These calculated values have been blurred a little, so none is exact

{"compound": "β-Si₃N₄", "space_group": "P6₃/m", "system": "oxygen–carbon defect pair (O_N–C_N)", "method": "approximate HSE", "remark": "C_N–O_N(-2) has rearranged away from the named sites; the host may rearrange around C_N–O_N(-2); the host may rearrange around O_N(-1)", "binding energy (positive if they attract) (C_N(-1) + O_N(-1) → C_N–O_N(-2)) [eV]": -0.63}
{"compound": "ordered Hf₀.₅Zr₀.₅O₂", "space_group": "Pc", "system": "gallium–aluminum defect pair (Ga_Hf–Al_Hf), ordered alloy phase", "method": "approximate HSE", "binding energy (positive if they attract) (Al_Hf(-1) + Ga_Hf(-1) → Al_Hf–Ga_Hf(-2)) [eV]": -0.1}
{"compound": "diamond cubic Si", "space_group": "Fd3̄m", "system": "carbon–gold defect pair (Cᵢ–Au_Si)", "method": "approximate HSE", "remark": "Au_Si–C_i can rearrange into a lower defect", "binding energy (positive if they attract) (Au_Si(-1) + C_i(-1) → Au_Si–C_i(-2)) [eV]": 1.59}
{"compound": "cubic Y₂O₃", "system": "zirconium–calcium defect pair (Zr_Y–Ca_Y)", "method": "approximate HSE", "binding energy (positive if they attract) (between neutral defects) [eV]": 4.94}
{"compound": "wurtzite BeO", "system": "vacancy–boron defect pair (V_Be–B_Be)", "method": "approximate HSE", "binding energy (positive if they attract) (B_Be(+1) + v_Be(-1) → B_Be–v_Be(0)) [eV]": 1.44}
{"compound": "monoclinic HfO2", "space_group": "P21/c", "system": "Ba on Hf's site next to C on O's site", "method": "approximate HSE", "binding energy (positive if they attract) (Ba_Hf(-2) + C_O(-2) → Ba_Hf–C_O(-4)) [eV]": -1.87}
{"compound": "monoclinic Ga₂O₃", "system": "hydrogen–germanium defect pair (Hᵢ–Ge_Ga)", "method": "approximate HSE", "binding energy (positive if they attract) (Fermi level at the host's own trapped hole's level) [eV]": -0.29}
{"compound": "wurtzite GaN", "space_group": "P63mc", "system": "Fe on Ga's site next to Sc on Ga's site", "method": "approximate HSE", "binding energy (positive if they attract) (Fe_Ga(0) + Sc_Ga(0) + h⁺ → Fe_Ga–Sc_Ga(+1)) [eV]": -0.53}
{"compound": "α-Al₂O₃", "space_group": "R3̄c", "system": "nitrogen–hafnium defect pair (N_O–Hf_Al)", "method": "approximate HSE", "remark": "Hf_Al–N_O(+4) may not be converged", "binding energy (positive if they attract) (Hf_Al(+1) + N_O(+3) → Hf_Al–N_O(+4)) [eV]": -0.81}
{"compound": "h-BN", "space_group": "P6₃/mmc", "system": "carbon–carbon defect pair (C_B–C_B)", "method": "approximate HSE", "binding energy (positive if they attract) (C_B(-1) + C_B(0) → C_B–C_B(-1)) [eV]": 0.21}
{"compound": "InGaZnO₄", "space_group": "P2/m", "system": "vacancy–nitrogen defect pair (V_In–N_O), ordered alloy phase", "method": "approximate HSE", "remark": "N_O–v_In(+2) may not be converged; the host may rearrange around N_O(+2); the host may rearrange around v_In(0)", "binding energy (positive if they attract) (N_O(+2) + v_In(0) → N_O–v_In(+2)) [eV]": 6.2}
{"compound": "4H-SiC", "space_group": "P6₃mc", "system": "titanium–arsenic defect pair (Ti_Si–As_Si)", "method": "approximate HSE", "binding energy (positive if they attract) (As_Si(+1) + Ti_Si(-1) → As_Si–Ti_Si(0)) [eV]": 0.8}